Machine-learning estimates, not calculations

ML-estimated HSE06 hybrid DFT gives the Cl-F pair (Cl_O–F_i) in bixbyite In2O3 an E_bind (positive = bound) for Cl_O^{•} + F_i^{×} -> (Cl_O–F_i)^{•} of 0.2 eV.

ML-estimated HSE06 hybrid DFT gives In on Zr's site next to Nb on Zr's site in monoclinic ZrO2 in P21/c an E_bind (positive = bound) for In_Zr′ + Nb_Zr′ -> (In_Zr–Nb_Zr)′′ of -0.13 eV.

surrogate HSE06 hybrid DFT gives the O-Zn pair (OC–ZnC) in 4H-CSi an E_bind (positive = bound) for O_C^{×} + Zn_C′′ -> (O_C–Zn_C)′′ of 1.16 eV.

ML-estimated HSE06 hybrid DFT predicts that the Be-Ni pair (Be_Si–Ni_i) in Si-I has an E_bind (positive = bound) for neutral defects of 1.15 eV.

ML-estimated HSE06 hybrid DFT gives the Hf-H pair (Hf_Ga–H_i) in wurtzite GaN in P63mc an E_bind (positive = bound) for Hf_Ga^{•} + H_i^{•} -> (Hf_Ga–H_i)^{••} of -0.27 eV.

ML-predicted HSE06 hybrid DFT predicts that the C-Li pair (CO–LiHf) in ordered Hf0.5Zr0.5O2 in Pc (ordered alloy) has an E_bind (positive = bound) for C_O′′ + Li_Hf′′′ -> (C_O–Li_Hf)′′′′′ of -1.41 eV.

ML-estimated HSE06 hybrid DFT predicts that the Au-F pair (Au_Ge–F_i) in diamond-cubic Ge has an E_bind (positive = bound) for Au_Ge′ + F_i′ -> (Au_Ge–F_i)′′ of 0.18 eV.

ML-predicted HSE06 hybrid DFT gives the vacancy-Li pair (Va_O–Li_i) in beta-Ga2O3 in C2/m an E_bind (positive = bound) for Fermi level at the host's own trapped hole's level of -0.56 eV.

ML-predicted HSE06 hybrid DFT gives the Cd-Hf pair (CdGa–HfGa) in CuAu-I ordered In0.5Ga0.5As in P-4m2 (ordered alloy) an E_bind (positive = bound) for neutral defects of 0.91 eV.

ML-estimated HSE06 hybrid DFT gives Ga on O's site next to Ge on Mg's site in MgO in Fm-3m an E_bind (positive = bound) for Fermi energy at the valence band edge of -2.31 eV.

surrogate HSE06 hybrid DFT predicts that the Ba-Si pair (BaGa–SiGa) in ZB AsGa has an E_bind (positive = bound) for Ba_Ga′ + Si_Ga^{•} -> (Ba_Ga–Si_Ga)^{×} of 0.52 eV.

ML-estimated HSE06 hybrid DFT predicts that the F-Zr pair (FO–ZrGa) in GaInO4Zn in P2/m (ordered alloy) has an E_bind (positive = bound) for F_O^{•} + Zr_Ga^{•} -> (F_O–Zr_Ga)^{••} of -0.3 eV.

surrogate HSE06 hybrid DFT predicts that the Si-Ti pair (SiBe–TiBe) in wurtzite BeO in P63mc has an E_bind (positive = bound) for neutral defects of 1.06 eV.

ML-HSE06 hybrid DFT gives the F-Sc pair (FO–ScSi) in HfO4Si in I41/amd an E_bind (positive = bound) for F_O^{•} + Sc_Si^{×} -> (F_O–Sc_Si)^{•} of 0.83 eV.

surrogate HSE06 hybrid DFT gives Na on Zn's site next to Re on Zn's site in wurtzite ZnO in P63mc an E_bind (positive = bound) for Na_Zn′ + Re_Zn^{•} -> (Na_Zn–Re_Zn)^{×} of 0.59 eV.

surrogate HSE06 hybrid DFT gives the Cl-Te pair (ClO–TeO) in cuprite (Cu2O) an E_bind (positive = bound) for Cl_O′ + Te_O^{×} -> (Cl_O–Te_O)′ of 0.05 eV.

estimated HSE06 hybrid DFT gives C on Si's site next to vanadium (V, which isn't a vacancy) on Si's site in zinc-blende SiGe in F-43m (an ordered alloy) an E_bind (positive = bound) for neutral defects of 0.11 eV.

surrogate HSE06 hybrid DFT gives the O-Y pair (OP–YIn) in zinc-blende InP an E_bind (positive = bound) for Fermi energy at mid-gap of 0.6 eV.

ML-HSE06 hybrid DFT predicts that Ca on Hf's site next to Li on Hf's site in HfO2 in Pca21 has an E_bind (positive = bound) for neutral defects of 1.38 eV.

estimated HSE06 hybrid DFT gives the vacancy-Co pair (Va_O–Co_i) in α-Al2O3 in R-3c an E_bind (positive = bound) for Va_O^{×} + Co_i′ -> (Va_O–Co_i)′ of 2.31 eV.

ML-estimated HSE06 hybrid DFT predicts that interstitial Fe next to interstitial H in hexagonal La2O3 in P-3m1 has an E_bind (positive = bound) for Fe_i^{••} + H_i^{•} -> (Fe_i–H_i)^{•••} of -0.08 eV.

estimated HSE06 hybrid DFT predicts that the In-Na pair (In_Sc–Na_i) in cubic O3Sc2 in Ia-3 has an E_bind (positive = bound) for neutral defects of 0.41 eV.

ML-predicted HSE06 hybrid DFT predicts that the Sr-Y pair (SrGe–YGe) in quartz-type GeO2 has an E_bind (positive = bound) for Sr_Ge′′ + Y_Ge′ -> (Sr_Ge–Y_Ge)′′′ of -0.93 eV.

estimated HSE06 hybrid DFT gives the Hf-N pair (Hf_B–N_i) in cubic AsB an E_bind (positive = bound) for neutral defects of 2.19 eV.

estimated HSE06 hybrid DFT gives N on S's site next to O on S's site in zinc-blende ZnS in F-43m an E_bind (positive = bound) for N_S′ + O_S^{×} -> (N_S–O_S)′ of 0.13 eV.

ML-estimated HSE06 hybrid DFT predicts that the Be-Mg pair (BeMo–MgMo) in 2H-MoS2 has an E_bind (positive = bound) for Be_Mo′ + Mg_Mo′ -> (Be_Mo–Mg_Mo)′′ of 0.88 eV.

ML-HSE06 hybrid DFT gives the O-Ti pair (OSe–TiW) in 2H-Se2W an E_bind (positive = bound) for O_Se^{×} + Ti_W^{×} -> (O_Se–Ti_W)^{×} of 0.4 eV.

ML-predicted HSE06 hybrid DFT gives the As-H pair (As_O–H_i) in quartz (O2Si) in P3221 an E_bind (positive = bound) for As_O′ + H_i^{•} -> (As_O–H_i)^{×} of 3.08 eV.

ML-HSE06 hybrid DFT gives the F-La pair (FO–LaY) in cubic O3Y2 an E_bind (positive = bound) for F_O′ + La_Y^{×} -> (F_O–La_Y)′ of 0.14 eV.

ML-predicted HSE06 hybrid DFT gives the Sb-Na pair (Sb_C–Na_i) in cubic diamond (C) an E_bind (positive = bound) for Sb_C^{•} + Na_i^{•} -> (Sb_C–Na_i)^{••} of -1.12 eV.